Task: estimate the ML-r2SCAN result for Zr3TiCu2 (space group P63/mmc).
Answer: formation energy -0.05 eV per atom

Q: What does ML-r2SCAN give for Li3SbSe3 (space group I-42m)?
A: The formation energy is -0.99 eV per atom.